Estimated by a model fitted to DFT

Nb3Au (110) [Pm-3n] on InAs (110) [F-43m] by estimated r²SCAN+rVV10 (remark: this method failed a lab check: work of separation) → work of separation (WoS) 2.72 J/m2
Be (0001)/W-terminated W2B (001) by estimated r²SCAN+rVV10 (remark: this method has passed no lab check, and failed one on pairs that react) → interfacial cleavage energy 4.82 J/m2
Pm-3m ZrIr3(100) on I4/mmm HfH2(101) by estimated r²SCAN+rVV10 → work of separation (WoS) 4.59 J/m2
I4/mmm In(001) on F-43m BP(110) by estimated r²SCAN+rVV10 (remark: this method failed a lab check: work of separation) → work of separation (WoS) 1.32 J/m2
TaTe4 (110) [P4/mcc] on Sr4P2O (001) [I4/mmm] by estimated r²SCAN+rVV10 (remark: this method failed a lab check: work of separation) → work of separation (WoS) 0.81 J/m2
Cmcm Hf3AlN(001) on Fm-3m Rh(111) by estimated r²SCAN+rVV10 → work of separation (WoS) 5.08 J/m2
Be(0001) on Ta-ended Ta2N(10−11) (ε-Fe2N structure) by estimated r²SCAN+rVV10 (remark: this method has passed no lab check, and failed one on pairs that react) → interfacial cleavage energy 3.95 J/m2
Au(001) on BaWO4(101) (scheelite structure) by estimated r²SCAN+rVV10 (remark: this method failed a lab check: a work of adhesion's change between two substrates) → interfacial cleavage energy 0.5 J/m2